Estimates, from a fitted model

compound | ML-estimated formation enthalpy [eV atom⁻¹]
PbHfSe₃: -1.1
Ti6Al2Co6O21: -2.6
Cr₃N₂: -0.52
Ca3WN4: -1.2
ClGdS: -2.5
WZnN₂: -0.47
ScBa₂F₇: -4.2
TiHO₂: -2.4